Machine-learning estimates for materials that may not exist (not calculations)

ScSbO4 (space group #14) / ML-r2SCAN, quasi-harmonic to first order / r²SCAN orientation-averaged coefficient of linear thermal expansion at room temperature 4 ppm/K
CdBeS2 (space group P-4m2), (001) surface / ML-DFT (r2SCAN) / IP 5.3 eV